Estimates for ideal, clean interfaces

Rh(111)/PbWO₄(101) interface by ML-r²SCAN+rVV10 (remark: this method failed a lab check: a work of adhesion's change between two substrates) => work of separation 0.83 J/m²
CaPdF₆(01-12) [R-3] grown on BiTaO₄(100) [Pnna] by ML-r²SCAN+rVV10 => work of separation 0.89 J/m²
InP(110) [F-43m] grown on MgH₂(110) [P4₂/mnm] by ML-r²SCAN+rVV10 => work of separation 0.55 J/m²
Rh(001) on TaN-ended TaN(10−11) (tungsten carbide structure) by ML-r²SCAN+rVV10 (remark: this method has passed no lab check, and failed one on pairs that react) => work of separation 4.37 J/m²
TaC(100) [Fm-3m] grown on BAs(100) [F-43m] by ML-r²SCAN+rVV10 (remark: this method failed a lab check: work of separation) => work of separation 1.68 J/m²
NbAs(001) [I4₁md] grown on ScPt₃(100) [Pm-3m] by ML-r²SCAN+rVV10 => work of separation 4.42 J/m²
KF(100) [Fm-3m] grown on B₆O(01-12) [R-3m] by ML-r²SCAN+rVV10 => work of separation 0.95 J/m²
I4/mcm Zr2Si(001) on I4/mmm Ba2ZrO4(001) by ML-r²SCAN+rVV10 (remark: this method failed a lab check: work of separation) => work of separation 1.33 J/m²
R-3m RbHoSe2(10-14) on R-3m LaCuO2(11-20) by ML-r²SCAN+rVV10 => work of separation 0.63 J/m²
Nb₅Si₃(100) [I4/mcm] grown on LiI(111) [Fm-3m] by ML-r²SCAN+rVV10 (remark: this method failed a lab check: work of separation) => work of separation 0.87 J/m²
P63/mmc Ti(0001) on P4/nmm PbBrF(001) by ML-r²SCAN+rVV10 (remark: this method failed a lab check: work of separation) => work of separation 1.36 J/m²
Fm-3m Al(100) on Pm-3m HoRh(110) by ML-r²SCAN+rVV10 => work of separation 3.01 J/m²